Machine-learning estimates, not calculations

Q: What does ML-predicted r2SCAN+rVV10 give for the CoAl(110) [Pm-3m]/TlInS2(0001) [P63/mmc] interface (remark: this method failed a lab check: work of separation)?
A: The separation work is 0.7 J/m2.

Q: What does ML-predicted r2SCAN+rVV10 give for the MnPt(110) [P4/mmm]/TlBr(110) [Pm-3m] interface (remark: this method failed a lab check: work of separation)?
A: The separation work is 0.9 J/m2.

Task: estimate the ML-predicted r2SCAN+rVV10 result for Pm-3m RuAl(111) on P63mc ZnS(0001)A (remark: this method failed a lab check: work of separation).
Answer: separation work 2.2 J/m2

Q: What does ML-predicted r2SCAN+rVV10 give for the AlF3(01-12) [R-3c]/MoS2(0001) [R3m] interface?
A: The separation work is 0.2 J/m2.

Task: estimate the ML-predicted r2SCAN+rVV10 result for the NaI(110) [Fm-3m]/K2S(111) [Fm-3m] interface.
Answer: separation work 0.3 J/m2

Task: estimate the ML-predicted r2SCAN+rVV10 result for the ZrSi2(021) [Cmcm]/VIr3(110) [Pm-3m] interface.
Answer: separation work 4.7 J/m2

Q: What does ML-predicted r2SCAN+rVV10 give for Pm-3m TiRe(100) on Pbam Y4C5(100)?
A: The separation work is 2.7 J/m2.

Task: estimate the ML-predicted r2SCAN+rVV10 result for the Zr2Si(101) [I4/mcm]/CdZnTe2(112) [P-4m2] [zincblende (110)] interface (remark: this method failed a lab check: work of separation).
Answer: separation work 1.8 J/m2